Output of a DFT surrogate for possibly hypothetical materials (not calculations):

| crystal | space group | case | method | tunnelling percent of conductivity |
|---|---|---|---|---|
| ZnCoRhSe4 | Imma | at 300 K | ML-r2SCAN+U | 1.3 |